Surrogate-model predictions

We ran ML-HSE06 hybrid DFT on a complex of an Al-for-Hf substitution and Cu at an interstitial site in monoclinic HfO2 (remark: shallow levels aren't counted) and found that its trap level Et − Ev (0/2-) is 5.15 eV.
We ran surrogate HSE06 hybrid DFT on a complex of a B-for-Al substitution and a P-for-O substitution in θ-Al2O3 (remark: shallow levels aren't counted) and found that its trap level Et − Ev (1+/0) is 2.69 eV.
When a complex of a Cd-for-Zr substitution and a Mo-for-Zr substitution in monoclinic O2Zr is calculated with ML-predicted HSE06 hybrid DFT (remark: shallow levels aren't counted), the trap level Et − Ev (1-/2-) is 3.71 eV.
When interstitial Ga next to interstitial N in wurtzite GaN (space group P63mc) is calculated with ML-HSE06 hybrid DFT (remark: shallow levels aren't counted), the trap level Et − Ev (2+/0) is 2.44 eV.
We ran ML-HSE06 hybrid DFT on Te on N's site next to interstitial N in wurtzite AlN (space group P63mc) (remark: shallow levels aren't counted) and found that its trap level Et − Ev (0/2-) is 4.4 eV.